Estimates, from a fitted model

Columns: ML-estimated ΔH_f [eV/atom]; ML-estimated Debye temperature [K]
CoH2SeO5, -1.05 359
Dy2BaAl2O7, -3.66 515
HfBr4 (#141), -1.57 119
C2/m Ba2Co(BO3)2, -2.76 378
In2Tm, -0.51 207
Bi2Hg3, 0.00 89.8
In3Ti, -0.18 279
CsGa3H10, -0.06 188
W2HfAl, -0.18 324
CdO4Tm2, -3.20 342
VB4 (#58), -0.44 1147
AlSe, -0.98 243
Ag4N6O2, 0.32 155
Na3Lu2Ta3Se6O24, -2.09 321
ReY4Ba2RbO12, -3.18 379
Y0.5Ho0.5H1.9, -0.77 429
HoBrO, -3.29 234
YbSe2, -1.59 207
SrLa2O4, -3.52 364
Na2SiN2, -0.88 583
MgSb (#61), -0.37 248
ZrTe2H, -0.82 208
Zn2Cd, -0.01 271
Mn3Al2(GeO4)3, -2.44 607
YbEr3KSe3F7, -3.46 272
CaO6, -0.84 310
Fe2Zr3S9, -1.36 288
BeAgCl3 (#19), -1.28 162
NdLiCs2Cl6 (#225), -2.49 190
AlSiPt (#63), -0.71 316
VSBr3, -0.83 147